All results below come from a machine-learned surrogate that estimates what the named method would give; none is a calculation or measurement. Some random noise has been added.

System: the copper(111)/tugarinovite-structured molybdenum dioxide (010) boundary decorated with C at a coverage of 0.17 ML (remark: this method has passed no lab check, and failed one on pairs that react); functional: estimated r²SCAN+rVV10; work of separation (relaxed separated slabs minus the joined interface, per unit area, with the impurity on its preferred side): 1.8 J/m².
With estimated r2SCAN meta-GGA, the relaxed separation work for a layer of cadmium(0001) on a substrate of rock salt-structured hafnium carbide (001) with Cl at 3.7 atoms per nm² sandwiched between them (remark: not checked against measurements) is about 0.6 J/m².
The interfacial work of separation (both surfaces relaxed, impurity retained by the one that binds it more strongly) for MnP-structured platinum silicide (111) coated with tungsten(110), with H at 11.3 atoms per nm² at the boundary (remark: this method has passed no lab check, and failed one on pairs that react), according to estimated r²SCAN+rVV10, is 2.2 J/m².
The estimated r2SCAN meta-GGA number for the film-substrate work of separation (including relaxation, with the impurity remaining on the surface where it is more stable) of titanium(0001) deposited over an amount of S equivalent to 0.82 ML on Ti-terminated Mn5Si3-structured pentatitanium trisilicide (10-11) (remark: not checked against measurements) is 2.02 J/m².
In this work, the work of separation (relaxed, with the impurity staying on whichever surface gives the lower energy) for nickel(001) deposited over 2/3 ML of S on Pd-terminated delafossite-structured PdCoO2(0001) (remark: not checked against measurements) at the estimated r2SCAN meta-GGA level is 2.6 J/m².
We report the estimated r2SCAN meta-GGA work of separation (relaxed, with the impurity staying on whichever surface gives the lower energy) for a film of vanadium(110) on V-terminated cubic perovskite-structured SrVO3(001) with Cl at 10.3 atoms per nm² at the interface (remark: not checked against measurements) as about 0.2 J/m².
Turning to molybdenum(110) on hafnium oxide (101) (tetragonal zirconia type) with Zr at a dose of 1.2e15 cm^-2 trapped beneath the film (remark: this method failed a lab check: a work of adhesion's change between two substrates), the estimated r²SCAN+rVV10 relaxed interfacial work of separation amounts to 2.1 J/m².
Turning to the palladium(111)/Pt-terminated delafossite-structured PtCoO2(0001) interface after the addition of H impurities at 6.3e14 cm⁻² (remark: not checked against measurements), the estimated r2SCAN meta-GGA relaxed separation work (lower of the values for leaving the impurity on the film or on the substrate) amounts to about 2.8 J/m².
Based on estimated r²SCAN+rVV10, the relaxed separation work (lower of the values for leaving the impurity on the film or on the substrate) for the CuAu(101)/rutile-structured zinc fluoride (110) interface after the addition of 11.3 B atoms per square nanometre (remark: this method failed a lab check: a work of adhesion's change between two substrates) is estimated at about 0.5 J/m².
The predicted relaxed adhesion energy (work per area to split the interface, minimized over which surface keeps the impurity) for a layer of ruthenium aluminide (110) on a substrate of orthorhombic perovskite-structured strontium hafnate (001) with O at a dose of 3.2e14 cm^-2 sandwiched between them (remark: this method failed a lab check: a work of adhesion's change between two substrates), using estimated r²SCAN+rVV10, is 1.3 J/m².
When ruthenium(0001)/andalusite-structured Al2SiO5(001) with H at an areal density of 11.4 nm^-2 between film and substrate (remark: not checked against measurements) is treated with estimated r2SCAN meta-GGA, the relaxed work of adhesion is about 0.5 J/m².
The entry for a layer of chromium(110) on a substrate of rock salt-structured potassium chloride (110) with Si at 2/3 monolayer coverage sandwiched between them (remark: this method failed a lab check: a work of adhesion's change between two substrates) records the estimated r²SCAN+rVV10 work of separation after relaxation as 0.85 J/m².
Note on tin(100) on MnP-structured platinum silicide (210) with F impurities at 6.5e14 cm⁻² trapped beneath the film (remark: this method has passed no lab check, and failed one on pairs that react): relaxed separation work (lower of the values for leaving the impurity on the film or on the substrate) with estimated r²SCAN+rVV10 is 0.8 J/m².
For the nickel monoaluminide (110)/Co2Si-structured dinickel silicide (210) boundary decorated with 4.8 atoms of B per square nanometre (remark: this method has passed no lab check, and failed one on pairs that react), the estimated r²SCAN+rVV10 relaxed separation work (lower of the values for leaving the impurity on the film or on the substrate) is about 3.5 J/m².
With estimated r2SCAN meta-GGA, the interfacial work of separation (both surfaces relaxed, impurity retained by the one that binds it more strongly) for an interface holding 5.4 H atoms per square nanometre between tungsten(110) and zirconia(110) (polar orthorhombic hafnia type) (remark: not checked against measurements) is 1.2 J/m².
